Within an ML model of a dielectric-dependent hybrid+SOC, SrSn$_{0.25}$Ti$_{0.75}$O$_3$/SrTiO$_3$, coherently strained to (001)-oriented BaSnO$_3$ (remark: this method failed a lab check) is found to have an electron barrier from SrSn$_{0.25}$Ti$_{0.75}$O$_3$ into SrTiO$_3$ of -0.1 eV.

LaSc$_{0.25}$Lu$_{0.75}$O$_3$/SrSnO$_3$, coherently strained to (001)-oriented BaTiO$_3$ was studied in an ML model of a dielectric-dependent hybrid+SOC (remark: this method failed a lab check), where its electron barrier from LaSc$_{0.25}$Lu$_{0.75}$O$_3$ into SrSnO$_3$ equals -3.1 eV.